Surrogate-model predictions

Q: What does ML-hybrid DFT (HSE06) give for the K–Ti complex (K<sub>Al</sub>–Ti<sub>Al</sub>) in wurtzite AlN in P6<sub>3</sub>mc, hexagonal (remark: shallow levels aren't counted)?
A: The charge-state transition level (−2/−1) referenced to the VBM is 4.74 eV.

Task: estimate the ML-hybrid DFT (HSE06) result for P on Si's site next to Re on Si's site in α-quartz SiO2 in P3221 (remark: shallow levels aren't counted).
Answer: charge-state transition level (+1/+2) referenced to the VBM 3.1 eV

Task: estimate the ML-hybrid DFT (HSE06) result for the Si–N complex (Si<sub>O</sub>–N<sub>i</sub>) in monoclinic HfO<sub>2</sub> (remark: shallow levels aren't counted).
Answer: charge-state transition level (+5/+8) under the CBM 5.01 eV

Task: estimate the surrogate hybrid DFT (HSE06) result for the Se–N complex (Se<sub>C</sub>–N<sub>i</sub>) in 4H-SiC in P6<sub>3</sub>mc, hexagonal (remark: shallow levels aren't counted).
Answer: charge-state transition level (−1/+1) referenced to the VBM 2.88 eV

Q: What does ML-predicted DFT (r2SCAN) give for Vac<sub>Si</sub>-mediated N<sub>Si</sub> diffusion in diamond-cubic Si in Fd-3m, cubic (+1 charge state)?
A: The migration barrier is 2.86 eV.

Q: What does estimated hybrid DFT (HSE06) give for Cd on Al's site next to Sn on Al's site in α-Al2O3 in R-3c (remark: shallow levels aren't counted)?
A: The charge-state transition level (0/+1) referenced to the VBM is 0.56 eV.